Compound	Symmetry	System	Functional	Remark	Result
Na3YIn2S6	C2/m	(112) surface, from the bulk band edges	ML-r2SCAN+rVV10	-	VBM depth below vacuum 5.74 eV
single-layer WSi2N4/Ga(010)	-	-	ML-r2SCAN+rVV10 with HSE06 band edges	this method failed a lab check	n-type Schottky barrier height 1.43 eV
CuAs7PS7Cl	P21/c	-	ML-r2SCAN+rVV10	-	E_f -0.23 eV per atom
Cs2NaNiF6	No. 12	-	ML-r2SCAN+U	-	estimated band gap Eg 1.22 eV
K2SrNp2S7	No. 139	-	ML-DFT-r2SCAN	-	hole effective mass 1.84 m_0
LaAt3	Cmcm	interstitial Fe, in the growth that favours it most	ML-r2SCAN with HSE06 band edges	further charges may be stable	formation energy with the Fermi level at midgap 1.66 eV
MgGa2SiN4	No. 121	point defect Mn_Si, optimal growth conditions for forming the defect	ML-r2SCAN with HSE06 band edges	further charges may be stable	formation energy with the Fermi level at midgap 1.76 eV
Al2InAuO8	No. 1	-	ML-DFT-r2SCAN	-	bulk modulus K 179 GPa
GaAs0.4375P0.5625/In0.0625Al0.1875Ga0.75As on GaAs(001)	-	-	ML-HSE06 with spin–orbit coupling	this method failed a lab check	CBO (In0.0625Al0.1875Ga0.75As − GaAs0.4375P0.5625) -0.18 eV
a-As–Te–Se (15 at.% As, 16 at.% Te and 69 at.% Se)	-	-	ML-DFT-r2SCAN	a learned potential made the glass	static relative permittivity 13.8
(10-3) C14H10N2OS surface	No. 7	from the bulk band edges	ML-r2SCAN+rVV10	-	VBM depth below vacuum 5.40 eV
(132) ordered GaSe0.5S1.5 surface	No. 36	-	ML-r2SCAN+rVV10	-	surface energy σ 0.40 J m-2
LaLiAl2	No. 63	-	ML-DFT-r2SCAN	-	modulus of elasticity in shear 39.0 GPa
AgGa2AsSe2	No. 119	point defect Mg_Ga	ML-r2SCAN+rVV10 with HSE06 band edges	further charges may be stable	(+/0) level relative to the valence band maximum 0.01 eV
Sn8(SSiN)7(SeSiN)F8	No. 8	-	ML-r2SCAN+rVV10	-	bulk modulus K 35.8 GPa
TiH2/β-Ga2O3(100) contact	-	-	ML-r2SCAN with HSE06 band edges	this method failed a lab check	n-type Schottky barrier height 0.22 eV
BaFe2(P2O7)2	P-1	(001) surface	ML-r2SCAN+U	-	VBM depth below vacuum 7.43 eV
(100) K3Np3Si3Te6S5 surface	No. 44	-	ML-DFT-r2SCAN	-	VBM depth below vacuum 4.52 eV
amorphous As53Zn30S17 oxide	-	-	ML-r2SCAN+rVV10	a learned potential made the glass	mass density ρm 4.15 g/cc
tetragonal Sr2Nb5O9(001) on a hexagonal BaAgP(10-10) substrate	-	-	ML-r2SCAN+rVV10 with HSE06 band edges	this method failed a lab check	n-type Schottky barrier height 0.19 eV
AgRhSe2	No. 166	-	ML-DFT-r2SCAN	-	estimated band gap Eg 0.42 eV
(010) YIn3O6 surface	No. 26	from the bulk band edges	ML-DFT-HSE06	-	VBM depth below vacuum 7.96 eV
Cu(111) on Mo2B(101) (CuAl2 structure)	-	-	ML-r2SCAN+rVV10	this method failed a lab check	work of separation 3.77 J m-2
MnGaFe2Si3	P-62m	-	ML-DFT-r2SCAN	-	bulk modulus K 164 GPa
a-Bi0.46Ti0.4Hf0.14Ox	-	-	ML-r2SCAN+rVV10	a learned potential made the glass	ΔE_form -2.57 eV per atom
Pa3C2As	No. 194	-	ML-DFT-PBEsol	-	bulk modulus K 160 GPa
Mn20In3SbIr24	No. 166	-	ML-DFT-r2SCAN	-	estimated band gap Eg 0.00 eV
monoclinic Ba2Bi2O5(10-1) covered by orthorhombic Ag3PS4(010)	-	-	ML-r2SCAN+rVV10	this method failed a lab check	work of separation 0.49 J m-2
P4/mmm SrNb4O6(001) on F-43m ZnTe(100)	-	-	ML-r2SCAN+rVV10	this method failed a lab check	work of separation 0.82 J m-2
(101) TlZrS2F surface	No. 11	-	ML-DFT-r2SCAN	-	VBM depth below vacuum 5.75 eV
orthorhombic Pd3B(010) covered by orthorhombic Pd2B(101)	-	-	ML-r2SCAN+rVV10	this method failed a lab check	work of separation 3.13 J m-2
UCo2F8	No. 1	-	ML-r2SCAN+U+rVV10	-	estimated band gap Eg 1.49 eV